Surrogate-model predictions

| Formula | Symmetry | Case | Theory | Migration barrier [eV] |
|---|---|---|---|---|
| SiC | F-43m | Y migration by the vacancy mechanism, 3C, on C's site, paired with a vacancy of C, charge -1 | surrogate DFT (r2SCAN) | 4.72 |
| hafnium oxide | P2<sub>1</sub>/c | migration of the vanadium interstitial, monoclinic, charge state +5 | ML-predicted DFT (r2SCAN) | 2.22 |
| zinc selenide | - | migration of the Ti<sub>Zn</sub>–V<sub>Zn</sub> pair, charge state -3 | ML-predicted hybrid DFT (HSE06) | 1.58 |
| gallium antimonide | - | migration of the Ca interstitial, charge state +2 | ML-DFT (r2SCAN) | 1.25 |